Crystal, Theory, Remark, Barrier height Φ_Bn [eV]
film of Ca (100) on orthorhombic BaTiO3 (100), ML-r²SCAN+rVV10 with HSE06 band edges, this method failed a lab check, 0.10
film of Pt (110) on ScAlO3 (100), ML-r²SCAN+rVV10 with HSE06 band edges, this method failed a lab check, 3.32
"film of PdCoO2 (0001) on Sb2S3 (101), coincidence cell 2", ML-r²SCAN+rVV10 with HSE06 band edges, this method failed a lab check, 1.00
R-3m PtCoO2(11-20) on Fm-3m CaF2(110), ML-r²SCAN+rVV10 with HSE06 band edges, this method failed a lab check, 4.00